Crystal  Method  Remark  Density [g/cm³]
melt-quenched amorphous germanium strontium oxynitride (Sr/(Ge+Sr) = 0.09, N/(N+O) = 0.33)  ML-r2SCAN+rVV10  a learned potential made the glass  4.49